Surrogate-model predictions

m-hafnium dioxide, Ca substitutional on Hf paired with interstitial N by ML-HSE06 → complex binding energy (neutral pair from neutral constituents, > 0 is attractive) 3.77 eV
θ-aluminium oxide (C2/m), Sb substitutional on Al paired with an O vacancy defect by ML-estimated HSE06 → complex binding energy (Sb_{Al}⁰ + Vac_{O}⁰ -> (Sb_{Al}-Vac_{O})⁰, > 0 is attractive) 1.83 eV
diamond-cubic silicon, Si-vacancy-assisted migration of Si-site Sb, +2 charge state by ML-predicted r2SCAN → migration barrier 1.6 eV
3C-silicon carbide, Si-vacancy-assisted migration of Si-site Hf, +4 charge state by ML-estimated r2SCAN → migration barrier 5 eV